# Values estimated by a neural network for materials that may not exist (not first-principles results)

| formula | space group | system | functional | remark | result |
|---|---|---|---|---|---|
| Ge1 Sn3 Te16 | P21/m, #11 | - | ML-r²SCAN+D4 | - | bulk modulus 23.6 GPa |
| Ca2 Ga2 Pd2 Pt1 Rh1 | P21, #4 | - | ML-r2SCAN | - | predicted band gap 0.00 eV |
| As1 In4 P3 | Amm2, #38 | substitutional oxygen impurity at the phosphorus site (O_P) | ML-r²SCAN+rVV10 with HSE06 band edges | further charges may be stable | transition level above valence band (0/-1) 1.09 eV |
| amorphous N67B27Co6 | - | - | ML-r2SCAN | a learned potential made the glass | formation energy -0.55 eV/atom |
| As3 In1 Si1 Zn1 | Cm, #8 | zinc-on-silicon antisite defect (Zn_Si) | ML-r²SCAN with HSE06 band edges | further charges may be stable | transition level above valence band (0/-1) 0.01 eV |
| F16 K7 Nb8 O16 Rb1(21-1) surface | Pm, #6 | - | ML-r2SCAN | - | surface energy 0.48 J/m² |
| F12 P4 Sn1 | I-43m, #217 | - | ML-G0W0 with spin-orbit coupling | - | predicted band gap 8.31 eV |
| P42/nmc HfO2(001) with a P-3m1 MgCl2(0001) overlayer | - | - | ML-r²SCAN+rVV10 | this method failed a lab check | work of separation 0.23 J/m² |
| Ge–Si0.6875Ge0.1875Sn0.125 heterointerface grown on Ge(110) | - | - | ML-HSE06 + spin-orbit coupling | this method failed a lab check | electron barrier from the first layer into the second -0.21 eV |
| melt-quenched amorphous Ge–Si–Te–Se (20 at.% Ge, 2 at.% Si, 66 at.% Te and 12 at.% Se) | - | - | ML-r²SCAN+D3 | a learned potential made the glass | predicted gap without tail states 1.03 eV |
| Sr2 Te2(010) surface | Pbam, #55 | - | ML-r2SCAN | - | surface energy 0.44 J/m² |
| Ca1 Cd1 P2 Sr1 | Cmc21, #36 | - | ML-HSE06 | - | electronic permittivity 8.0 |
| Mo1 S1 Se1 | P-3m1, #164 | substitutional phosphorus impurity at the selenium site (P_Se) | ML-r²SCAN+rVV10 with HSE06 band edges | further charges may be stable | transition level above valence band (0/-1) 0.08 eV |
| C1 Cu1 Ga1 I4 O1 | P-1, #2 | - | ML-r²SCAN+rVV10 | - | hole mass 3.3 m_e |
| Ga1 Rh3 S1 Zn1 | P-6m2, #187 | - | ML-r2SCAN | - | bulk modulus 175 GPa |
| Y6Fe2Ge | Immm | (110) surface | ML-r2SCAN | - | work function 3.21 eV |